Surrogate-model predictions

orthorhombic Cu$_3$Ge (001)/orthorhombic CrB$_4$ (100) stack
functional: surrogate r²SCAN+rVV10
work of separation: 3.7 J/m²